Estimates, from a fitted model

# ML-estimated band gap [eV]; ML-estimated volume per atom [Å³]; ML-estimated hardness [gigapascals]; ML-estimated polycrystalline bulk modulus [GPa]
orthorhombic KTi2SiH3O8 [Cccm] | 3.69 11.32 5.5 60
As5CeSi3 | 0.92 22.3 5.2 58
SrIr2Se6 | 0.84 22.5 2.95 65
KY4SiRhS10 | 1.93 20.9 4.63 66
In0.4Al0.6As0.8P0.2 | 1.95 24.1 4.85 71
ordered YMo0.25W0.75N3 | 1.78 14.04 8.3 110
Li2SnSiS4 | 2.64 20.0 2.24 39.7
KTmCdO3 | 4.00 15.11 4.10 94
Hg0.9Zn0.1Te | 0.15 33.0 0.411 44.1
Co0.05Zn0.957Te0.945Sb0.049 | 1.92 28.0 1.72 48.7
Ca0.9Fe0.1Cl2 | 4.22 26.2 1.11 29.6
Br0.2I0.8 | 1.27 41.6 0.51 7.7
monoclinic Al13Tl3Te21 [Cm] | 1.70 32.3 1.74 22.4
K3Co0.1B0.9P2O8 [P21/m] | 4.39 14.12 3.28 40.3
SrSn0.6Al0.4O3 | 4.39 12.15 12.1 170
Zn0.01Cd0.99S | 2.45 25.0 1.12 61
Eu3Sc0.94In0.06O6 | 3.71 14.41 9.3 142
Al0.64In0.13Ga0.2208B0.0092N | 4.17 11.17 14.7 188
TmAlSe3 | 2.41 25.8 2.82 39.8
hexagonal Ge0.475Sn0.475Se [P63mc] | 0.87 25.2 1.15 36.3
Cu6PN5Cl | 1.96 12.40 3.66 100
EuCu1.7Ag0.3GeSe4 | 1.85 23.6 2.34 49.2
Al2La6SnTe14 | 0.95 32.9 2.48 37.6
La6Sb2Au2O17 | 2.64 14.55 7.1 126
Pb3Mg0.99Mn0.01Sb2O9 | 3.19 13.34 5.1 106
triclinic LiBiS6F2 [P-1] | 1.74 20.4 1.58 27.0
TiS1.01Se0.99 | 0.36 20.5 1.48 41.6
Sm3P0.1Sb0.9O7 | 4.66 13.75 9.3 154
AgAl0.9In0.1Te2 | 2.08 29.9 1.79 42.7
Cd1.3Mn0.7NF | 2.13 13.68 4.29 106
NaS2O6 | 6.71 14.22 1.53 17.0
BaZnSn2As2S9 | 2.11 25.0 1.68 28.1